A fitted model's guesses for materials that may not exist (not simulated directly):

[ML-r²SCAN+rVV10 with HSE06 band edges] TaC(100) on top of Ca2SnO4(101) (remark: this method failed a lab check): n-type SBH = 0.79 eV
[ML-HSE] cubic calcia in Fm-3m, point defect O_{i} (remark: further charges may be stable): charge-state transition level (+/0) referenced to the VBM = 0.26 eV
[ML-r²SCAN] amorphous Ti79N10Zn11 (remark: a learned potential made the glass; the modulus is about 15% above a fully relaxed glass's): elastic modulus (E) = 113 GPa
[ML-r²SCAN] monoclinic Sr3SeO6(112) in P21/c: surface energy per unit area = 1.00 J m⁻²
[ML-HSE] orthorhombic RaScCuTe3 in Cmcm, point defect Sc_{Cu} (remark: further charges may be stable): charge-state transition level (+/0) referenced to the VBM = 0.88 eV
[ML-r²SCAN with HSE06 band edges] orthorhombic Ca2BiO2(AsO4) in Cmc21, point defect Te_{Bi} (remark: further charges may be stable): charge-state transition level (+/0) referenced to the VBM = 2.66 eV
[ML-HSE] Sr2SnS4 in Ama2, Sb on Sn's site (remark: further charges may be stable): charge-state transition level (+/0) referenced to the VBM = 2.33 eV
[ML-r²SCAN+rVV10] orthorhombic BaScAgTe2S(011) in Cmcm, from the bulk band edges: VBM depth below vacuum = 5.04 eV
[ML-r²SCAN] triclinic CaBe8C3N2 in P1, at 300 K: κ_lat without phonon-isotope scattering = 21.9 W m⁻¹ K⁻¹
[ML-r²SCAN with HSE06 band edges] Rh2Si on AlGaN2(000-1) (remark: this method failed a lab check): n-type SBH = 2.04 eV
[ML-r²SCAN+rVV10] Pm-3m CsHgF3(100) on R-3 Ba2BiSbO6(0001) (remark: this method failed a lab check): work of separation = 1.50 J m⁻²
[ML-HSE] TeSe5 in C2, Cl on Se's site (remark: further charges may be stable): charge-state transition level (+/0) referenced to the VBM = 0.67 eV
[ML-r²SCAN] tetragonal Sr2Ge2Si(101) in P42/mcm: WF = 2.98 eV
[ML-r²SCAN] monoclinic KLiBiCl5(100) in C2/c: surface energy per unit area = 0.12 J m⁻²
[ML-r²SCAN with HSE06 band edges] Ag3Sn2Si3P6 in I-43m, N on P's site, in the growth that favours it most (remark: further charges may be stable): formation energy with the Fermi level at midgap = 1.88 eV
[ML-r²SCAN] orthorhombic Si2Se in Cmcm, neutral point defect V_{Se}, Se-rich: formation enthalpy = 2.54 eV
[ML-r²SCAN+rVV10 with HSE06 band edges] In2SeS2 in Cc, Cr on In's site (remark: further charges may be stable): charge-state transition level (+/0) referenced to the VBM = 0.53 eV
[ML-r²SCAN] ScFe3O6 in P6/m: static dielectric constant ε0 = 19.7
[ML-HSE] tetragonal Ca2NCo3Sb4 in P-4m2: estimated band gap = 0.00 eV
[ML-r²SCAN] orthorhombic Ca2Si3(100) in Cmcm: surface energy per unit area = 0.69 J m⁻²
[ML-HSE] monoclinic MgSeP2O7 in C2 (remark: without LO-TO splitting): highest-frequency Γ mode without LO–TO splitting = 1220 cm^-1
[ML-r²SCAN] La0.49Si0.33Y0.1Ta0.08O1.745 glass (remark: a learned potential made the glass): ΔE_form = -3.45 eV atom⁻¹
[ML-r²SCAN] glassy Ca0.62Mg0.22Co0.16 (remark: a learned potential made the glass): per-atom formation energy = 0.08 eV atom⁻¹
[ML-r²SCAN with HSE06 band edges] tetragonal magnesium germanium diarsenide in I-42d, point defect H_{i}, in the growth that favours it most (remark: further charges may be stable): formation energy with the Fermi level at midgap = 1.67 eV